{"compound": "Pm-3n V3Sn(111) on Fmmm Rb2P3(011)", "method": "ML-r²SCAN+rVV10 with HSE06 band edges", "remark": "this method failed a lab check", "electron barrier height [eV]": 0.83}